ML estimates for possibly hypothetical materials (not simulated directly)

Calculations on dicesium telluride (space group Fm-3m) with ML-r²SCAN+rVV10 yield a widest phonon gap of 8 cm-1. With ML-DFT (r2SCAN), we obtain for Ti6Ni7Au16 (space group Fm-3m) a log moment slope with log volume of 3.81.